a-Zn0.66Al0.18Si0.16O1.25 was studied in ML-r²SCAN+rVV10 (remark: a learned potential made the glass), where its ΔE_f equals -2.19 eV per atom.

Within ML-r²SCAN+rVV10, a-Al0.5Pb0.5O1.25 (remark: a learned potential made the glass) is found to have a ΔE_f of -2.29 eV per atom.

a-Al0.56Ta0.25Ge0.19O1.85 was studied in ML-r²SCAN+rVV10 (remark: a learned potential made the glass), where its ΔE_f equals -2.85 eV per atom.

Within ML-r²SCAN+rVV10, amorphous Te46Se38In16 oxide (remark: a learned potential made the glass) is found to have a ΔE_f of -1.23 eV per atom.

Within ML-r²SCAN+rVV10, a-Zn0.69Zr0.31O1.31 (remark: a learned potential made the glass) is found to have a ΔE_f of -2.37 eV per atom.

Within ML-r²SCAN+rVV10, a-In0.74Ge0.11Sn0.1Zn0.05O1.58 (remark: a learned potential made the glass) is found to have a ΔE_f of -1.77 eV per atom.

Within ML-DFT (r2SCAN), amorphous Ni68Mg32 (remark: a learned potential made the glass) is found to have a ΔE_f of -0.04 eV per atom.

amorphous Fe0.52Ta0.31P0.13Ga0.04 alloy was studied in ML-DFT (r2SCAN) (remark: a learned potential made the glass), where its ΔE_f equals -0.08 eV per atom.